# Approximate values from a learned model for known or invented materials

Task: estimate the ML-r2SCAN result for Mn4Cr6GaGe4B6 [Cmmm].
Answer: shear modulus 113 GPa

Q: What does ML-r2SCAN give for Hf12Al3Re3Rh4 [P63mc]?
A: The bulk modulus is 162 GPa.

Q: What does ML-r2SCAN give for Sc8PdPt2 [C2/m]?
A: The plasma frequency is 1.71 eV.

Task: estimate the ML-r2SCAN+D3 result for amorphous Si33As18Se49 (remark: a learned potential made the glass).
Answer: predicted gap without tail states 2.05 eV

Q: What does ML-r2SCAN give for CaSi on AlP(110)?
A: The interface energy is -0.05 J/m².

Q: What does ML-r2SCAN with HSE06's shift give for a-As11In22Sn67 (remark: a learned potential made the glass; this method failed a lab check)?
A: The predicted Tauc gap is 0.35 eV.

Task: estimate the ML-r2SCAN+rVV10 with HSE06 band edges result for Mo(110) on Li2SiO3(100) (lithium metasilicate structure).
Answer: electron barrier 2.54 eV

Task: estimate the ML model of a learned potential result for amorphous Ge25Sb18Se39Te18.
Answer: density 5.02 g/cm³

Task: estimate the ML-r2SCAN result for CsLuMo2O8(10-12) [P-3m1].
Answer: ionization energy 7.49 eV

Task: estimate the ML-r2SCAN result for V and N on each other's sites in Sc5V4N [Immm] (charge: 0).
Answer: energy to exchange two nearby atoms 2.58 eV

Q: What does ML-r2SCAN give for ScTa3C2(01-12) [R-3m]?
A: The surface energy is 2.42 J/m².

Q: What does an ML model of a dielectric-dependent hybrid + SOC give for the CaxPb1−xHfO3 (x = 0.5)–KxNa1−xTaO3 (x = 0.5) heterointerface on KTa0.5Nb0.5O3(001) (remark: this method failed a lab check)?
A: The electron barrier from the first layer into the second is -1.58 eV.

Task: estimate the ML model of a dielectric-dependent hybrid + SOC result for AgNbO3/LaGaO3 on LSAT(001) (remark: this method failed a lab check).
Answer: electron barrier from the first layer into the second 2.68 eV

Q: What does ML-r2SCAN+rVV10 with HSE06 band edges give for the rhombohedral RbNdS2(0001)/orthorhombic Bi2TeO5(100) heterojunction (remark: 4f levels left out)?
A: The valence offset (film less substrate) is 2.29 eV.

Task: estimate the ML-r2SCAN result for a dilute Cu solute in aluminum.
Answer: heat of solution from its element -0.09 eV

Task: estimate the ML-r2SCAN+rVV10 result for the hexagonal Ru(10-10)/tetragonal RuO2(101) interface (remark: this method failed a lab check).
Answer: work of separation 3.34 J/m²